Estimates for ideal, clean interfaces

1. cubic ZrRh3(111)/orthorhombic IrSi(010): ML-predicted r2SCAN+rVV10 interface separation energy 4.3 J/m²
2. Pm-3m Cu3Au(100) on Pm-3m TiRu(111): ML-predicted r2SCAN+rVV10 interface separation energy 3.89 J/m²
3. P63/m Si3N4(10-10) on Cmce BaSiN2(010): ML-predicted r2SCAN+rVV10 interface separation energy 2.32 J/m²
4. cubic LaMg(100)/orthorhombic CaSnO3(001): ML-predicted r2SCAN+rVV10 (remark: this method failed a lab check: work of separation) interface separation energy 3.58 J/m²
5. tetragonal FePt(100)/cubic ZnSe2(110): ML-predicted r2SCAN+rVV10 (remark: this method failed a lab check: work of separation) interface separation energy 1.91 J/m²
6. face-centered cubic Pt(111)/trigonal MgAl2C2(0001): ML-predicted r2SCAN+rVV10 (remark: this method failed a lab check: work of separation) interface separation energy 3.13 J/m²
7. B2 TbZn(110)/orthorhombic Pt2Ge3(100): ML-predicted r2SCAN+rVV10 interface separation energy 3.01 J/m²
8. cubic YPd3(111)/high-temperature hexagonal BaAl2O4(0001): ML-predicted r2SCAN+rVV10 (remark: this method failed a lab check: work of separation) interface separation energy 1.74 J/m²
9. I4/mcm CoSn2(101) on C2/m AlNbO4(110): ML-predicted r2SCAN+rVV10 (remark: this method failed a lab check: work of separation) interface separation energy 0.56 J/m²
10. Fd-3m HfMo2(100) on P4/nmm NdSF(001): ML-predicted r2SCAN+rVV10 (remark: this method failed a lab check: work of separation) interface separation energy 2.38 J/m²
11. P-62m Pd2Si(10-10) on Cmc21 K2Se3(010): ML-predicted r2SCAN+rVV10 (remark: this method failed a lab check: work of separation) interface separation energy 1.56 J/m²
12. rhombohedral Ti8C5(01-12)/cubic ScSb(100): ML-predicted r2SCAN+rVV10 interface separation energy 2.29 J/m²